Surrogate-model predictions

Calculations on Pnma Ni2Si(100) on R-3m BaNiF6(10-10) with surrogate r2SCAN+rVV10 (remark: this method failed a lab check: work of separation) yield a work of separation of 1.87 J/m².